Crystal, Space group, Method, Elastic modulus c44 [GPa]
orthorhombic InPoTeSe4, Pnma, ML-r2SCAN+rVV10, 13
tetragonal HfNb2Si2, P4/mbm, ML-r2SCAN, 148
orthorhombic YRhSc, Pnma, ML-r2SCAN, 21
cubic ScAuSb, F-43m, ML-r2SCAN, 31
tetragonal CsRb7Pd4I8Cl16, I4/mmm, ML-r2SCAN+rVV10, 9
PrCu2Si2, I4/mmm, ML-r2SCAN, 95
orthorhombic Ru6FeRh, Cmmm, ML-r2SCAN, 183
orthorhombic Ba3SrSc4O2F16, P212121, ML-r2SCAN, 34
tetragonal La2Ir4Si3As, P-4m2, ML-r2SCAN, 86
monoclinic La3Mg2Zn4, C2/m, ML-r2SCAN, 26
tetragonal LiLa2AgO4, P4/mmm, ML-r2SCAN, 18
monoclinic CoFeWO6, Pc, ML-r2SCAN+U, 115
tetragonal ThY4Sc5, P4/mmm, ML-r2SCAN, 42
orthorhombic Hf2Al4CuNi4Pt3, Cmcm, ML-r2SCAN, 84
rhombohedral Zr2GaSe, R-3m, ML-r2SCAN, 73
hexagonal Ru3Al9Si, P63/mmc, ML-r2SCAN, 87